Estimates for ideal, clean interfaces

Formula  Method  Remark  Ideal work of separation [J/m2]
film of WSi2(110) on Tb2O2Te(103)  ML-predicted r2SCAN+rVV10  this method failed a lab check: work of separation  1.49
film of TbTe(100) on YCo5(0001)  ML-predicted r2SCAN+rVV10  -  2.31
Ta(110) coating on TiO2-terminated BaTiO3(001)  ML-predicted r2SCAN+rVV10  this method failed a lab check: a work of adhesion's change between two substrates  3.13
P41212 SiO2(100) on Pm-3m KMgH3(110)  ML-predicted r2SCAN+rVV10  -  2.31
film of Sb2Te(0001) on Bi2Ru2O7(111)  ML-predicted r2SCAN+rVV10  -  0.61
film of Ir(100) on MgAl2Se4(0001)  ML-predicted r2SCAN+rVV10  this method failed a lab check: work of separation  1.13
film of Al(100) on RuAl(110)  ML-predicted r2SCAN+rVV10  -  4.18
film of NiGe(001) on Mo2GaC(10-12)  ML-predicted r2SCAN+rVV10  -  2.7
Pm-3m YZn(110) on P63/mmc Tc(0001)  ML-predicted r2SCAN+rVV10  -  3.57
P4mm BaTiO3(100) on Fm-3m LiH(100)  ML-predicted r2SCAN+rVV10  -  1.56
Ag(001) on C-ended W2C(110) (ζ-Fe2N structure)  ML-predicted r2SCAN+rVV10  this method has passed no lab check, and failed one on pairs that react  2.17
TiN(001) on Ta-ended Ta2B(001) (CuAl2 structure)  ML-predicted r2SCAN+rVV10  this method has passed no lab check, and failed one on pairs that react  3.8